Machine-learning estimates, not calculations

Pm-3m CoAl (111) on a Fm-3m Pt (100) substrate by ML-estimated r²SCAN+rVV10 -> work per unit area to separate the interface into two free surfaces 4.99 J m-2
Fm-3m Al(110) on Fm-3m Ag(100) by ML-estimated r²SCAN+rVV10 -> work per unit area to separate the interface into two free surfaces 1.78 J m-2
P6/mmm LaCu2 (10-11) on a Pnnm FeAs2 (010) substrate by ML-estimated r²SCAN+rVV10 (remark: this method failed a lab check: work of separation) -> work per unit area to separate the interface into two free surfaces 2.28 J m-2
P63/mmc ScTe (10-13) on a Fm-3m SrF2 (111) substrate by ML-estimated r²SCAN+rVV10 (remark: this method failed a lab check: work of separation) -> work per unit area to separate the interface into two free surfaces 0.79 J m-2
V (110)/Ta-terminated tungsten carbide-type TaN (10−11) interface by ML-estimated r²SCAN+rVV10 (remark: this method has passed no lab check, and failed one on pairs that react) -> reversible work per unit area to separate the interface into two free surfaces 4.71 J m-2
I4/mcm W2B (211) on an I4/mcm Mo2B (211) substrate by ML-estimated r²SCAN+rVV10 -> work per unit area to separate the interface into two free surfaces 6.04 J m-2
Fm-3m HfN (100) on an I23 Bi12GeO20 (100) substrate by ML-estimated r²SCAN+rVV10 (remark: this method failed a lab check: work of separation) -> work per unit area to separate the interface into two free surfaces 2.37 J m-2
Pnma PtGe (001) on a P6/mmm LaGa2 (0001) substrate by ML-estimated r²SCAN+rVV10 -> work per unit area to separate the interface into two free surfaces 2.69 J m-2
Fm-3m HfN (100) on a P-421m AgYTe2 (001) substrate by ML-estimated r²SCAN+rVV10 (remark: this method failed a lab check: work of separation) -> work per unit area to separate the interface into two free surfaces 0.85 J m-2
P6/mmm LaCu2 (10-11) on a P4/mbm YB4 (110) substrate by ML-estimated r²SCAN+rVV10 -> work per unit area to separate the interface into two free surfaces 3.22 J m-2
I41/a BaWO4 (001) on a R-3m MgAl2Se4 (0001) substrate by ML-estimated r²SCAN+rVV10 -> work per unit area to separate the interface into two free surfaces 0.25 J m-2
Fdd2 Y3Ge5 (001) on an I4/mmm Gd2BiO2 (001) substrate by ML-estimated r²SCAN+rVV10 -> work per unit area to separate the interface into two free surfaces 1.95 J m-2
I-4 Ni3P (100) on a P63/mmc Sm (0001) substrate by ML-estimated r²SCAN+rVV10 -> work per unit area to separate the interface into two free surfaces 3.61 J m-2
Fd-3m Ge(110) on I-43m Li3NbO4(110) by ML-estimated r²SCAN+rVV10 -> work per unit area to separate the interface into two free surfaces 0.6 J m-2
P6/mmm ZrB2 (0001) on a P-6m2 ZrTe (10-11) substrate by ML-estimated r²SCAN+rVV10 -> work per unit area to separate the interface into two free surfaces 3.82 J m-2
P6/mmm YB2(10-11) on Cmmm CdUO4(010) by ML-estimated r²SCAN+rVV10 (remark: this method failed a lab check: work of separation) -> work per unit area to separate the interface into two free surfaces 2.25 J m-2
I4/mmm ZrH2(101) on F-43m InP(110) by ML-estimated r²SCAN+rVV10 (remark: this method failed a lab check: work of separation) -> work per unit area to separate the interface into two free surfaces 1.33 J m-2
Im-3m K (100) on a P4/nmm LaCuOSe (100) substrate by ML-estimated r²SCAN+rVV10 (remark: this method failed a lab check: work of separation) -> work per unit area to separate the interface into two free surfaces 0.6 J m-2
Cmcm ScSi (111) on a R-3m PtCoO2 (01-12) substrate by ML-estimated r²SCAN+rVV10 -> work per unit area to separate the interface into two free surfaces 3.02 J m-2
P63/mmc Ho (0001) on an I4/mcm SrS2 (001) substrate by ML-estimated r²SCAN+rVV10 (remark: this method failed a lab check: work of separation) -> work per unit area to separate the interface into two free surfaces 3 J m-2
Pm-3n W (100) on a C2/m Sr2Ru3O10 (10-1) substrate by ML-estimated r²SCAN+rVV10 -> work per unit area to separate the interface into two free surfaces 4.83 J m-2
I4/mcm W2B(001) on P4/nmm PrOBr(001) by ML-estimated r²SCAN+rVV10 (remark: this method failed a lab check: work of separation) -> work per unit area to separate the interface into two free surfaces 0.76 J m-2
Ni(001) on BaWO4(101) (scheelite structure) by ML-estimated r²SCAN+rVV10 (remark: this method failed a lab check: a work of adhesion's change between two substrates) -> reversible work per unit area to separate the interface into two free surfaces 0.85 J m-2
I4/mmm WSi2 (001) on a R-3m As (0001) substrate by ML-estimated r²SCAN+rVV10 -> work per unit area to separate the interface into two free surfaces 1.09 J m-2